Estimates from a network trained on simulations for real and hypothetical materials (not simulated directly)

Ca2N6TiZr3 in P2/m; ML-DFT-r2SCAN; cohesive energy 6.33 eV/atom
P4/mmm K2PdCl4(201) on Fd-3m Ge(110); ML-r2SCAN+rVV10 with HSE06 band edges; barrier height for electrons going from Ge to K2PdCl4 -0.15 eV